Rough figures, taken from calculations and perturbed at random.

For reference, the approximate HSE06 energy relative to the main interface site (in place of Si, in the interior of Si) for Tl substituting for Ge or Si at the Si/Si0.75Ge0.25(001) interface (sheet concentration of 1.66×10¹⁴ atoms/cm²) (remark: the alloy is an ordered stand-in) is 0.3 eV.
The energy relative to the main interface site (in place of Ge, in the first atomic layer of Ge) obtained with approximate r2SCAN for GaAs on Ge(001) with Be incorporated on Ge sites at the interface (sheet concentration of 1.55×10¹⁴ atoms/cm²) is about 0.0 eV.
We consider Be_Al or Be_Ga at the Al0.5Ga0.5As/GaAs(001) interface (sheet concentration of 1.56×10¹⁴ atoms/cm²), for which the approximate HSE06 energy relative to the main interface site (in place of Al, in the interior of Al0.5Ga0.5As) is about 0.12 eV.
Going by approximate r2SCAN, the energy relative to the main interface site (in place of P, in the interior of InP) for Bi_As or Bi_P at the In0.5Al0.5As/InP(001) interface (sheet concentration of 1.43×10¹⁴ atoms/cm²) should be -0.03 eV.
We report the approximate r2SCAN energy relative to the main interface site (as an interstitial, in the interface) for Cu_i at the In0.5Ga0.5As/InP(001) heterointerface (sheet concentration of 1.43×10¹⁴ atoms/cm²) as about 0.0 eV.
Note that the approximate HSE06 energy relative to the main interface site (as an interstitial, in the interior of Ge) for the Ge/Si(110) heterojunction with O incorporated interstitially at the interface (sheet concentration of 1.59×10¹⁴ atoms/cm²) is about 1.55 eV.
If you need the energy relative to the main interface site (in place of In, in the interior of In0.5Al0.5As) for Ge_Al or Ge_In at the In0.5Al0.5As/InP(001) interface (sheet concentration of 1.43×10¹⁴ atoms/cm²), approximate HSE06 gives 0.03 eV.
Question: For As incorporated on the N sublattice at the Al0.25Ga0.75N-on-GaN(0001) interface (sheet concentration of 2.85×10¹⁴ atoms/cm²), what is the energy relative to the main interface site (in place of N, in the interior of Al0.25Ga0.75N) in approximate r2SCAN? Answer: 0.4 eV.
The table lists the approximate r2SCAN energy relative to the main interface site (in place of Si, in the sixth atomic layer of Si) for N incorporated on Ge or Si sites at the boundary between the Si0.5Ge0.5 layer and the underlying Si(111) (sheet concentration of 1.95×10¹⁴ atoms/cm²) (remark: another sort of site lies lower; the alloy is an ordered stand-in) as 0.16 eV.
The short answer is that the approximate r2SCAN energy relative to the main interface site (in place of Ga, in the second atomic layer of In0.25Ga0.75As) for Sc_Ga or Sc_In at the In0.25Ga0.75As/GaAs(001) interface (sheet concentration of 1.56×10¹⁴ atoms/cm²) is about 0.0 eV.
Density functional theory with approximate HSE06 puts the energy relative to the main interface site (as an interstitial, in the interior of Si) for Li as an interstitial at the interface of Si on Si0.75Ge0.25(001) (1.66×10¹⁴ per cm²) (remark: the alloy is an ordered stand-in) at 0.09 eV.
When Sb incorporated on Ge or Si sites at the boundary between the Si0.75Ge0.25 layer and the underlying Si(001) (sheet concentration of 1.69×10¹⁴ atoms/cm²) (remark: the alloy is an ordered stand-in) is treated with approximate HSE06, the energy relative to the main interface site (in place of Ge, in the second atomic layer of Si0.75Ge0.25) is about 0.05 eV.
The approximate HSE06 data give the energy relative to the main interface site (in place of Si, in the interior of Si) for Be incorporated on Ge or Si sites at the boundary between the Si0.5Ge0.5 layer and the underlying Si(111) (sheet concentration of 1.95×10¹⁴ atoms/cm²) (remark: the alloy is an ordered stand-in) as about 0.6 eV.
Note that the approximate HSE06 energy relative to the main interface site (in place of N, in the first atomic layer of In0.25Ga0.75N) for S in place of N at the interface of In0.25Ga0.75N on GaN(0001) (2.85×10¹⁴ per cm²) is about 0.00 eV.
For a system consisting of Zn in place of Ge at the interface of GaAs on Ge(110) (1.46×10¹⁴ per cm²), the approximate r2SCAN energy relative to the main interface site (in place of Ge, in the first atomic layer of Ge) is about 0.1 eV.
Question: For Pb_Ge or Pb_Si at the Ge/Si(111) interface (sheet concentration of 1.95×10¹⁴ atoms/cm²), what is the energy relative to the main interface site (in place of Si, in the first atomic layer of Si) in approximate r2SCAN? Answer: about 0.00 eV.
